Rough figures, taken from calculations and perturbed at random.

According to approximate HSE06, the transition level ε(-/0) measured down from the CBM for the Ta_Hf–La_Hf center in ferroelectric orthorhombic hafnium oxide equals about 1.4 eV.
If approximate HSE06 is used for Cd in place of Al, Ga or In at the interface of In0.5Al0.5P on In0.5Ga0.5P(001) (1.55×10¹⁴ per cm²), the resulting energy on the Ga site in the fourth atomic layer of In0.5Ga0.5P relative to the main interface site is about 0.0 eV.
For the E_bind for Al_Si (q = -1) + B_Si (q = +1) ⇌ (Al_Si-B_Si) (q = 0) (positive = bound) for the B_Si–Al_Si center in zircon-type hafnium silicate (remark: Al_Si–B_Si can rearrange into a lower defect), the approximate PBE0 value is 0.63 eV.
The E(solute at interface) − E(solute in bulk InP) for Zn in place of Ga or In at the interface of In0.5Ga0.5As on InP(001) (0.72×10¹⁴ per cm²), according to approximate r²SCAN, is -0.14 eV.
For a system consisting of the Ni_i–Sb_Si center in diamond cubic silicon (Fd-3m), the approximate HSE06 E_bind for neutral defects (positive = bound) is about -0.27 eV.
Method: approximate HSE06 + spin-orbit coupling; property: ΔEv (first layer relative to the second layer); structure: the ZnCdSe (50% Zn)–Hg0.1875Cd0.8125S0.875Se0.125 heterointerface on a (110) InP substrate; value: about 0.25 eV.
Within approximate r²SCAN, the energy at the P site in the sixth atomic layer of InP relative to the main interface site for the Sb-on-As or Sb-on-P substitutional defect at the interface of In0.5Al0.5As on (001) InP (1.43×10¹⁴ atoms/cm²) comes to about 0.0 eV.
For the N_i–Bi_Si center in diamond cubic silicon, approximate HSE06 gives the E_bind for Bi_Si (q = +1) + N_i (q = +1) ⇌ (Bi_Si-N_i) (q = +2) (positive = bound) as 0.3 eV.
